IrLa2Ge3 (Fmmm, No. 69); ML-r2SCAN; formation enthalpy -0.93 eV/atom
Mn2GaAlAs4O16 (P-1, No. 2); ML-HSE06; formation enthalpy -1.67 eV/atom